Estimates, from a fitted model

# ML-estimated volume per atom [Å³]; ML-estimated characteristic Debye temperature [K]; ML-estimated maximum zone-centre phonon frequency [meV]
Fe$_2$O, 11.04 356 61
C$_{16}$Ag$_8$Fe$_7$S$_{12}$, 16.55 253 160
Tb$_4$GaBiS$_9$ (space group Aea2), 22.3 266 47
Ba3MoHN3, 19.94 227 200
Co$_{0.36}$Zn$_{0.64}$Fe$_2$O$_4$, 10.61 533 84
AgGaP$_2$S$_6$, 20.8 234 73
BaLiCH$_9$O$_2$, 9.64 333 370
RbLaMo$_2$O$_8$, 15.52 292 110
EuBa$_3$SiN$_4$, 19.67 261 100
B$_7$H$_{13}$Ti$_2$Cl$_2$Te$_{13}$, 20.8 170 290
Rb$_4$Be$_3$P$_3$ClO$_{12}$, 15.20 406 140
P$_4$H$_{10}$SNCl, 12.90 250 330
YbVSe4 (space group Ibam), 23.7 179 37
LaNaMoNiO$_6$, 11.89 428 100
CoTe$_2$Br, 25.2 196 30
KP$_{0.95}$I$_{0.05}$F$_6$, 14.05 200 110